Estimated by a model fitted to DFT

Calculations on the F_O-Ti_Ge pair in rutile GeO2 with ML-HSE06 yield a binding energy (Fermi level at mid-gap) of 0.12 eV.
Calculations on the Ag_Si-As_Si complex in diamond cubic Si (Fd-3m) with ML-HSE06 yield a binding energy with the Fermi level at the valence band's top of 0.43 eV.
With ML-estimated HSE06, we obtain for the first-neighbour pair formed by Sn occupying one Mo site and the Mo interstitial in 2H-MoS2 a fixed-charge binding energy (q = 0) of 2.17 eV.
With surrogate HSE06, we obtain for Zr in place of one Ga atom paired with a Ni_i interstitial in β-Ga2O3 a binding energy at E_F = the conduction band's bottom of 0.07 eV.
Calculations on substitutional Mn on the Hf site as a nearest neighbour of one Na atom in an interstitial position in HfSiO4 (I41/amd) with estimated HSE06 yield a stabilization energy of the pair in Mn_Hf(-1) + Na_i(+1) → Mn_Hf–Na_i(0) of 1.06 eV.
With ML-HSE06, we obtain for the first-neighbour pair formed by the Mn_i defect and substitutional Sn on the In site in bixbyite In2O3 a binding energy (positive if they attract) (Sn_In(+1) + Mn_i(0) → Sn_In–Mn_i(+1)) of -0.01 eV.
Calculations on the nearest-neighbour configuration of a single O vacancy and Ga substituting for O in cuprite Cu2O with estimated HSE06 yield a stabilization energy of the pair in Ga_O(+3) + v_O(0) → Ga_O–v_O(+3) of 0.56 eV.
With estimated HSE06, we obtain for a missing tungsten atom next to a lithium interstitial in 2H-WSe2 (P63/mmc) a binding energy in the neutral charge state of 1.68 eV.
With ML-HSE06, we obtain for a complex of Mg at a site normally held by Sn and the B-on-Sn substitution at nearest-neighbour separation in rutile SnO2 (P42/mnm) a binding energy (Fermi level at the valence band's top) of 1.07 eV.
With ML-estimated HSE06, we obtain for a carbon atom at an interstitial site beside a titanium atom occupying a silicon site in 4H-SiC (P63mc) a binding energy (attraction positive) for Ti_Si(0) + C_i(+2) → Ti_Si–C_i(+2) of 0.91 eV.
Calculations on Al on Zr's site next to interstitial F in Hf0.5Zr0.5O2 in hafnia's polar orthorhombic form, with Hf and Zr in alternate (001) planes with ML-HSE06 yield a complex binding energy for total charge 0 of 1.46 eV.
Calculations on substitutional Sn complexed with vanadium at an interstitial site in diamond (C) with ML-estimated HSE yield an association energy (Sn_C (q = 0) + vanadiumᵢ (q = -1) -> (Sn_C-vanadiumᵢ) (q = -1), isolated defects minus complex) of 1.87 eV.
Calculations on a complex of Nb in place of one Si atom and Zr replacing a Si atom in β-Si3N4 with estimated HSE06 yield an energy released by the reaction Nb_Si(-1) + Zr_Si(0) → Nb_Si–Zr_Si(-1) of 0.75 eV.
With surrogate HSE06, we obtain for a vacancy left by a missing O atom directly beside Nb substituting for Zn in InGaZnO4 (P2/m) (an ordered alloy) a binding energy (Fermi level at the valence band's top) of -1.46 eV.
Calculations on Al on N's site next to Mn on Al's site in 2H-AlN with ML-predicted HSE06 yield a binding energy associated with Al_N(-1) + Mn_Al(-1) → Al_N–Mn_Al(-2) of 0.69 eV.
With surrogate HSE06, we obtain for Se on As's site next to a vacancy of As in ZB GaAs a binding energy (positive if they attract) (Se_As(+1) + v_As(-1) → Se_As–v_As(0)) of 0.55 eV.
Calculations on Bi on Ge's site next to Zn on Ge's site in diamond-cubic Ge (Fd-3m) with ML-estimated HSE06 yield a binding energy (positive if they attract) (Bi_Ge(+1) + Zn_Ge(-2) → Bi_Ge–Zn_Ge(-1)) of 0.8 eV.
With surrogate HSE06, we obtain for the Cr interstitial adjacent to H at an interstitial site in zinc-blende ZnS a binding energy with the Fermi level at mid-gap of 0.53 eV.
Calculations on Cu on Cd's site next to Si on Te's site in zinc-blende CdTe with surrogate HSE06 yield a fixed-charge binding energy (q = -1) of 0.2 eV.
Calculations on hafnium substituting for yttrium paired with magnesium replacing an yttrium atom in cubic Y2O3 (Ia-3) with ML-predicted HSE06 yield a binding energy (Fermi level at mid-gap) of 0.38 eV.
Calculations on an extra Fe atom between lattice sites with one Ca atom in place of a host Zr atom as its nearest neighbour in m-ZrO2 with ML-HSE06 yield a binding energy (attraction positive) for Ca_Zr(-2) + Fe_i(+2) → Ca_Zr–Fe_i(0) of 1.32 eV.
With estimated HSE06, we obtain for Li occupying one B site with substitutional Sn on the B site as its nearest neighbour in cubic BAs (F-43m) a binding energy with the Fermi level at the conduction band's bottom of 0.83 eV.
With surrogate HSE06, we obtain for the Al-on-In substitution with one F atom in place of a host As atom as its nearest neighbour in In0.5Ga0.5As, with In and Ga in alternate (001) planes (the real alloy is mostly random) a E_B (neutral) of 0.33 eV.
With surrogate HSE06, we obtain for a complex of substitutional fluorine on the oxygen sublattice and interstitial copper in m-HfO2 a binding energy (positive if they attract) (between neutral defects) of 1.45 eV.